crystal, symmetry, system, theory, remark, result
melt-quenched amorphous SiO₂-Al₂O₃-TiO₂ (molar ratio 69:14.9:16.1), -, -, an ML model of a learned potential, -, density 2.41 g/cm3
Mg6Te5S, C2/m, at 300 K, ML-r²SCAN, -, κL (isotopically pure) 1.93 W/m·K
columbium (Nb), -, dilute W solute, ML-r²SCAN, -, enthalpy of solution from the pure element -0.05 eV
ZnAl3As3Te, Pmn21, (001) surface, ML-r²SCAN, -, surface formation energy 0.56 J m⁻²
YSb₂B₂C, #139, -, ML-r²SCAN, -, estimated band gap Eg 0.00 eV
Co3NiPt2, P-3m1, "neutral Ni vacancy, Ni-rich", ML-r²SCAN, -, formation energy E_f 1.40 eV
Zn₂Ge₂As₃P, #5, vanadium dopant on a Ge site, ML-r2SCAN with HSE06 band edges, further charges may be stable, donor level (+/0) above Ev 0.04 eV
"In₀.₁₂₅Al₀.₂₅Ga₀.₆₂₅P–In₀.₄₃₇₅Ga₀.₅₆₂₅As₀.₁₂₅P₀.₈₇₅ heterointerface, coherently strained to (001)-oriented GaAs", -, -, ML-HSE06+SOC, this method failed a lab check, valence band offset of the first layer with respect to the second layer -0.09 eV